A machine-learned model estimated all of the following values to approximate the stated functional; they are not calculations or measurements. Some random noise has been added.

[estimated HSE06] The binding energy for SiGe, ordered as zinc blende (the real alloy is random) containing one Nb atom in place of a host Si atom and the Au_Ge substitutional defect as nearest neighbours (remark: all defects neutral) is about 1.4 eV.
Here the pair binding energy (neutral charge states, negative if unbound) for a single Ti interstitial as a nearest neighbour of a single Pd atom replacing Ge in germanium is given by estimated HSE06 as 2.0 eV.
Method: estimated HSE06; property: trapping energy (energy released when the neutral cluster binds one more neutral interstitial); structure: one Ta atom in an interstitial position bound to the vacancy-dopant cluster PV in silicon; value: 3.3 eV.
Here the interstitial trapping energy (energy before capture minus energy after, neutral charge states throughout) for interstitial Ta held at a complex of one vacancy and one Si on adjoining lattice sites in germanium is given by estimated HSE06 as 3.8 eV.
In this work, the defect-pair binding energy (all species neutral, positive for attraction) for the nearest-neighbour configuration of an extra Ag atom between lattice sites and the N_i defect in Ge at the estimated HSE06 level is 1.4 eV.
With exchange and correlation described by estimated HSE06, the interstitial detachment energy (cost of moving the added interstitial far from the cluster, all species neutral) for the Mn interstitial held at the vacancy-centred As4V cluster in Ge is 3.00 eV.
